ML-r²SCAN, quasi-harmonic to first order predicts that GdAlO3 (Pnma) has a direction-averaged linear expansion coefficient αL(300 K) computed with the r2SCAN functional of 6.8 10⁻⁶/K.

ML-r²SCAN, quasi-harmonic to first order predicts that Mn2NiZn (P4/nmm) has a direction-averaged linear expansion coefficient αL(300 K) computed with the r2SCAN functional of 15.3 10⁻⁶/K.

ML-r²SCAN, quasi-harmonic to first order predicts that SiHgPd4Pb3 (P63/mmc) has a direction-averaged linear expansion coefficient αL(300 K) computed with the r2SCAN functional of 16.0 10⁻⁶/K.

ML-r²SCAN, quasi-harmonic to first order gives Hf2BiPd6Se3 (P-3) a direction-averaged linear expansion coefficient αL(300 K) computed with the r2SCAN functional of 13.5 10⁻⁶/K.